Approximate values: calculated results with some random noise added.

Checked the approximate r²SCAN+rVV10 interfacial work of separation for Sn (100) on top of Mo-terminated cubic perovskite-structured SrMoO3 (001) and got about 1.35 J/m2.
In this work, the interfacial work of separation for TaMoN (001) [P4/nmm] on a BaNb7O9 (001) [P4/mmm] substrate at the approximate r²SCAN+rVV10 level is 2.13 J/m2.
Note that the approximate r²SCAN+rVV10 interfacial work of separation for Pm-3n Mo3Si(110) on F-43m AlAs(110) (remark: this method failed a lab check: work of separation) is 3.51 J/m2.
In the approximate r²SCAN+rVV10 description of Pm-3m ZrIr3(110) on Pm-3m LiTl(110), the interfacial work of separation is 3.13 J/m2.
At the approximate r²SCAN+rVV10 level, the interfacial work of separation for I4/mmm BaO2(001) on R-3m Sr2NBr(10-11) is 1.43 J/m2.
Method: approximate r²SCAN+rVV10; property: interfacial work of separation; structure: Tc (0001) [P63/mmc] on a NbSe2 (0001) [P63/mmc] substrate; value: 2.1 J/m2.
The approximate r²SCAN+rVV10 number for the interfacial work of separation of Ta3B2 (110) [P4/mbm] on a Pt (111) [Fm-3m] substrate is about 5.75 J/m2.
The approximate r²SCAN+rVV10 number for the interfacial work of separation of Hf5Si3 (0001) [P63/mcm] on a LaOF (101) [P4/nmm] substrate (remark: this method failed a lab check: work of separation) is about 2.14 J/m2.
System: Sr (0001) [P63/mmc] on a LaMg (111) [Pm-3m] substrate; functional: approximate r²SCAN+rVV10; interfacial work of separation: 0.9 J/m2.
